Estimates for ideal, clean interfaces

Within surrogate r2SCAN+rVV10, monoclinic Pt3Si(10-1) grown on orthorhombic KAuO2(001) (remark: this method failed a lab check: work of separation) is found to have a work of separation of 0.6 J/m².
Within surrogate r2SCAN+rVV10, Fd-3m TiW(111) [bcc (111)] on Fm-3m YB12(111) is found to have a work of separation of 5.3 J/m².
the Rh(111)/Mo-terminated CuAl2-structured Mo2B(001) interface was studied in surrogate r2SCAN+rVV10 (remark: this method has passed no lab check, and failed one on pairs that react), where its work of separation equals 5.8 J/m².
Within surrogate r2SCAN+rVV10, hexagonal Ti(0001) grown on cubic CdF2(111) (remark: this method failed a lab check: work of separation) is found to have a work of separation of 3 J/m².